formula  space group  theory  bare intraband plasma frequency ħω_p [eV]
Ga2 Hf1 La1 Mg6 Zn3  Cm  ML-r2SCAN  3.22